Surrogate-model predictions

Compound, Theory, Remark, Result
PrHg(100) [Pm-3m]/Zr5Al3C(10-10) [P63/mcm] junction, ML-estimated r2SCAN+rVV10, -, work of separation (WoS) 2.45 J/m²
Ag(001) on NaF(110) (rock salt structure), ML-estimated r2SCAN+rVV10, this method failed a lab check: a work of adhesion's change between two substrates, interfacial cleavage energy 0.49 J/m²